Estimated by a model fitted to DFT

| compound | method | remark | W_sep [J m-2] |
|---|---|---|---|
| columbite MgNb2O6(100)/orthorhombic RbO(011) | estimated r2SCAN+rVV10 | - | 1.16 |
| hexagonal TaB2(10-12)/orthorhombic AlGaN2(010) [wurtzite (10-10)] | estimated r2SCAN+rVV10 | this method failed a lab check: work of separation | 2.29 |
| tetragonal Hf3Si2(100)/tetragonal Ba2OTe(001) | estimated r2SCAN+rVV10 | this method failed a lab check: work of separation | 1.24 |
| cubic TlBr(110)/cubic BaSnO3(100) | estimated r2SCAN+rVV10 | - | 0.64 |
| rhombohedral As(0001)/hexagonal AlN(0001)A | estimated r2SCAN+rVV10 | this method failed a lab check: work of separation | 1.73 |
| Fm-3m Th(100) on Pnma Ba3GeO(010) | estimated r2SCAN+rVV10 | this method failed a lab check: work of separation | 0.98 |
| tetragonal Nb5Si3(100)/tetragonal WSi2(001) | estimated r2SCAN+rVV10 | - | 4.14 |
| Fm-3m NbN(100) on Imm2 Cu2GeTe3(121) | estimated r2SCAN+rVV10 | - | 1.17 |
| cubic LaRh2(111)/fcc Pt(100) | estimated r2SCAN+rVV10 | - | 3.94 |
| P63/mmc Na3P(0001) on R-3m RbSmSe2(10-14) | estimated r2SCAN+rVV10 | - | 0.49 |
| orthorhombic Ru2Si(010)/tetragonal CuAu(001) | estimated r2SCAN+rVV10 | - | 3.75 |
| R-3m B13C2(01-12) on Im-3m W(110) | estimated r2SCAN+rVV10 | - | 5.26 |
| hexagonal Hf2S(10-10)/body-centered tetragonal In(101) | estimated r2SCAN+rVV10 | - | 1.91 |
| cubic LiZn(100)/fcc Au(110) | estimated r2SCAN+rVV10 | - | 2.51 |
| Pm-3m ThTe(111) on Fm-3m Ca(100) | estimated r2SCAN+rVV10 | - | 1.1 |
| PbFCl-type NdOCl(001)/cubic GeTe(100) | estimated r2SCAN+rVV10 | - | 0.44 |